Surrogate-model predictions

β-Mg2Si(110) on a cubic ScPdSb(110) substrate by estimated r²SCAN+rVV10 -> work of separation W_sep 2 J/m^2
Pt(111) on NbO(110) (niobium monoxide structure) by estimated r²SCAN+rVV10 (remark: this method has passed no lab check, and failed one on pairs that react) -> work of separation W_sep 3.9 J/m^2
cubic TaC(100) on a rhombohedral Bi4Te3(01-15) substrate by estimated r²SCAN+rVV10 (remark: this method failed a lab check: work of separation) -> work of separation W_sep 1 J/m^2
tetragonal W2B(001) on a cubic LaN(100) substrate by estimated r²SCAN+rVV10 (remark: this method failed a lab check: work of separation) -> work of separation W_sep 3.4 J/m^2
cubic YIr2(100) on a monoclinic TaTe2(20-1) substrate by estimated r²SCAN+rVV10 -> work of separation W_sep 1.6 J/m^2
hexagonal Nb3Se4(10-10) on a cubic NiAl(110) substrate by estimated r²SCAN+rVV10 -> work of separation W_sep 1.4 J/m^2
cubic Ta3Al2C(110) on a trigonal SiTe2(0001) substrate by estimated r²SCAN+rVV10 -> work of separation W_sep 2.4 J/m^2
α-Al(110) on a trigonal La2O2Se(0001) substrate by estimated r²SCAN+rVV10 (remark: this method failed a lab check: work of separation) -> work of separation W_sep 1 J/m^2
Fddd RuAl2(101) on P212121 GeF2(100) by estimated r²SCAN+rVV10 -> work of separation W_sep 1.8 J/m^2
monoclinic GdNbO4(010) on a hexagonal AlN(11-20) substrate by estimated r²SCAN+rVV10 -> work of separation W_sep 2.9 J/m^2
orthorhombic SrZrO3(001) on a cubic RuSi(110) substrate by estimated r²SCAN+rVV10 -> work of separation W_sep 1.7 J/m^2
cubic TiIr3(100) on a tetragonal Pd4S(110) substrate by estimated r²SCAN+rVV10 -> work of separation W_sep 5 J/m^2